Surrogate-model predictions

Compound	Symmetry	Case	Method	Migration barrier [eV]
ZrO2	P21/c	B migration by the vacancy mechanism, monoclinic, on Zr's site, paired with a vacancy of Zr, charge -5	estimated r²SCAN	2.37
CdTe	F-43m	P migration by the interstitial mechanism, zinc-blende, charge +3	estimated HSE06	1.04
AlAs	F-43m	Br migration by the interstitial mechanism, zinc-blende, charge +1	ML-predicted HSE06	1.35
zinc blende GaAs	-	interstitial tantalum (Ta_i) diffusion, q = +4	estimated r²SCAN	1.95
ordered zinc blende SiGe	-	interstitial vanadium diffusion, q = -1	ML-predicted HSE06	1.29
SiC	F-43m	I migration by the vacancy mechanism, 3C, on Si's site, paired with a vacancy of Si, charge 0	estimated r²SCAN	4.43
rhombohedral LiTaO3	-	interstitial nickel (Ni_i) diffusion, q = +3	estimated HSE06	2.16
TiN	Fm-3m	I migration by the vacancy mechanism, rock-salt, on Ti's site, paired with a vacancy of Ti	estimated r²SCAN	4.12
zinc blende ZnS	-	interstitial germanium (Ge_i) diffusion, q = +4	ML-predicted r²SCAN	1.86
bixbyite Sc2O3	-	interstitial vanadium diffusion, q = +2	ML-predicted r²SCAN	2.33
MgO	Fm-3m	B migration by the interstitial mechanism, rock-salt, charge +1	ML-r²SCAN	2.01
tetragonal SnO	-	vacancy-assisted diffusion of substitutional iodine on oxygen sites, q = +1	ML-r²SCAN	2.17
bixbyite Y2O3	-	interstitial vanadium diffusion, q = +3	ML-predicted HSE06	2.03
diamond-cubic C	-	interstitial iron (Fe_i) diffusion, q = +2	surrogate HSE06	2.5
garnet Y3Al5O12	-	interstitial germanium (Ge_i) diffusion, q = +4	surrogate HSE06	1.3
polar orthorhombic HfO2	-	interstitial cadmium (Cd_i) diffusion, q = 0	surrogate HSE06	1.44
anatase TiO2	-	vacancy-assisted diffusion of substitutional tantalum on titanium sites, q = -3	ML-estimated r²SCAN	2.77
TaC	Fm-3m	Se migration by the vacancy mechanism, rock-salt, on C's site, paired with a vacancy of C	ML-predicted r²SCAN	3.89
ZnSe	F-43m	As migration by the vacancy mechanism, zinc-blende, on Zn's site, paired with a vacancy of Zn, charge +1	ML-estimated r²SCAN	2.01
zinc blende GaP	-	interstitial carbon (C_i) diffusion, q = -2	ML-predicted r²SCAN	1.12
fcc Pt	-	vacancy-assisted diffusion of substitutional silver on platinum sites	estimated r²SCAN	1.43
θ-Al2O3	-	vacancy-assisted diffusion of substitutional strontium on aluminum sites, q = -4	surrogate r²SCAN	2.83
rutile SnO2	-	interstitial molybdenum (Mo_i) diffusion, q = +4	estimated HSE06	1.49
WC-type TaN	-	vacancy-assisted diffusion of substitutional zinc on nitrogen sites	estimated r²SCAN	4.69